ML-r2SCAN+U gives FrTi4O8 (C2) an effective mass of holes of 9.9 m0.
ML-r2SCAN+rVV10 predicts that orthorhombic CsPbPS₄ (Pnma) has an effective mass of holes of 1.95 m0.
ML-r2SCAN+U predicts that triclinic FeNb₂O₇ (P1) has an effective mass of holes of 5.6 m0.
ML-r2SCAN+U gives monoclinic NiCoPuO₅ (C2/c) an effective mass of holes of 3.7 m0.
ML-r2SCAN gives BaYbMgTaO6 (F-43m) an effective mass of holes of 4.9 m0.
ML-r2SCAN+rVV10 predicts that orthorhombic CrGaSe₃ (Pbcn) has an effective mass of holes of 1.27 m0.
ML-r2SCAN predicts that K6Rb3Sn2RhO12 (P3) has an effective mass of holes of 25.1 m0.
ML-r2SCAN+rVV10 gives Cs4P4PdSe7S6 (Fmm2) an effective mass of holes of 4.6 m0.